A machine-learned model estimated all of the following values to approximate the stated functional; they are not calculations or measurements. Some random noise has been added.

Note on a substitutional nitrogen atom at the interface of SiGe(110) with an overlayer of C$_{49}$-TiSi$_{2}$ (remark: an idealized interface): segregation energy (negative when the best interface site is more stable than a site inside the semiconductor) with ML-estimated r2SCAN is -2.8 eV.
The ML-estimated HSE06 result for the complex binding energy for neutral defects (> 0 is attractive) of a complex of an O monovacancy and a Si-for-O substitution in C-type Y2O3 is 4.2 eV.
Here the neutral-state binding energy for a pair of adjacent defects in ML MoSe$_{2}$ comprising substitutional calcium on the Mo site and the chlorine adatom is given by ML-estimated HSE06 as 0.9 eV.
ML-estimated HSE06 predicts the binding energy for neutral pair from neutral constituents (energy released on pairing) for Au on Ge's site next to Re on Ge's site in diamond-cubic Ge (Fd-3m) to be -0.3 eV.
If you need the complex binding energy for neutral defects (energy released on pairing) for the Sb–As complex (Sb_Si–As_Si) in zinc-blende Si0.5Ge0.5 (F-43m, ordered alloy), ML-estimated HSE06 gives 0.4 eV.
